ML-r²SCAN+rVV10 predicts that SnGeSb2 (R-3m, No. 166) has a cohesion energy of 3.20 eV per atom.